Values estimated by a neural network for real and hypothetical materials:

Task: estimate the ML-r2SCAN+rVV10 result for the (120) facet of TaCuGe (Pnma).
Answer: surface formation energy 2.02 J/m²

Task: estimate the ML-HSE06 result for Ca<sub>2</sub>Np<sub>2</sub>O<sub>7</sub> (P-1).
Answer: estimated bandgap energy 2.70 eV

Q: What does ML-HSE06 give for C<sub>15</sub>H<sub>14</sub>Se<sub>4</sub>S (P-1)?
A: The estimated bandgap energy is 2.34 eV.

Task: estimate the ML-r2SCAN+rVV10 with HSE06 band edges result for trigonal Ho<sub>2</sub>O<sub>2</sub>Se(0001) on orthorhombic Na<sub>2</sub>PtO<sub>2</sub>(011) (remark: 4f levels left out).
Answer: band offset VBM(Ho<sub>2</sub>O<sub>2</sub>Se) − VBM(Na<sub>2</sub>PtO<sub>2</sub>) 0.36 eV

Q: What does ML-r²SCAN give for Ag<sub>3</sub>Mg<sub>2</sub>F<sub>7</sub> (I4/mmm)?
A: The estimated bandgap energy is 2.11 eV.

Q: What does ML-r2SCAN with HSE06 band edges give for S<sub>F</sub> in SrBrF<sub>7</sub> (P2<sub>1</sub>/m) (defect formation energy minimized over growth conditions) (remark: further charges may be stable)?
A: The formation energy ΔE<sub>f</sub> with the Fermi level at the center of the bandgap is 6.15 eV.

Q: What does ML-r²SCAN give for Zr<sub>4</sub>PtC<sub>2</sub> (Cmcm)?
A: The estimated bandgap energy is 0.00 eV.

Task: estimate the ML-r2SCAN+rVV10 with HSE06 band edges result for a Mg(0001) contact to monolayer PtS<sub>2</sub> (remark: this method failed a lab check).
Answer: Schottky barrier height for electrons 1.24 eV

Q: What does ML-r2SCAN+rVV10 give for amorphous Hf56Al37Nb7 oxide (remark: a learned potential made the glass)?
A: The energy of formation from the elements is -3.49 eV atom⁻¹.

Task: estimate the ML-r²SCAN result for amorphous Si76B16Al8 oxide (remark: a learned potential made the glass).
Answer: static dielectric constant 3.85

Task: estimate the ML-r2SCAN+U and HSE06 result for NdNi2B3C2O12 (P2_1).
Answer: ε<sub>∞</sub> 3.15

Q: What does ML-r2SCAN+D4 give for Ca<sub>3</sub>Se<sub>2</sub>S (Immm)?
A: The modulus of rigidity is 38.6 GPa.

Q: What does ML-r²SCAN give for YCo<sub>3</sub>O<sub>6</sub> (C2/c)?
A: The r2SCAN-BTE orientationally averaged lattice thermal conductivity at 300 K in the isotopically pure limit is 28.3 W m⁻¹ K⁻¹.

Q: What does ML-r²SCAN give for amorphous Co<sub>54</sub>Ni<sub>17</sub>P<sub>29</sub> alloy (remark: a learned potential made the glass)?
A: The energy of formation from the elements is -0.24 eV atom⁻¹.

Task: estimate the ML-HSE06 result for NiC<sub>8</sub>H<sub>12</sub>S<sub>4</sub> (P-1).
Answer: estimated bandgap energy 0.96 eV

Task: estimate the ML-r²SCAN result for Y<sub>2</sub>AlCoSiNi<sub>4</sub> (P4/mmm).
Answer: ħω_p 3.17 eV